The (102) surface of BiO5Ru2 (P4/mmm, no. 123) was studied in ML-r²SCAN+rVV10, where its work function Φ equals 4.82 eV.
The (130) surface of TiTaC3 (Cmcm) was studied in ML-DFT-PBEsol, where its work function Φ equals 4.15 eV.
Within ML-r²SCAN+rVV10, the (110) surface of VSeS (Imma) is found to have a work function Φ of 5.61 eV.
The (101) surface of Sc2B3C2 (Cmmm) was studied in ML-DFT-r2SCAN, where its work function Φ equals 3.30 eV.
Within ML-DFT-r2SCAN, the (01-15) surface of PtAgSi (R-3m) is found to have a work function Φ of 4.76 eV.
The (10-14) surface of NPd2S (R-3m, no. 166) was studied in ML-DFT-PBEsol, where its work function Φ equals 5.25 eV.
Within ML-DFT-r2SCAN, the (10-1) surface of TaNiS3 (P21/m) is found to have a work function Φ of 5.59 eV.
Within ML-DFT-r2SCAN, the (11-21) surface of BiGaMg (P3m1, no. 156) is found to have a work function Φ of 4.05 eV.